| Formula | Symmetry | Functional | Remark | Result |
|---|---|---|---|---|
| RuFeSi | F-43m, cubic | ML-DFT (r2SCAN) | - | G 60 GPa |
| Bi4Se3(0001) grown on cadmium tin phosphide (100) | - | ML-r2SCAN+rVV10 | this method failed a lab check | ideal work of separation (W_sep) 0.38 J/m2 |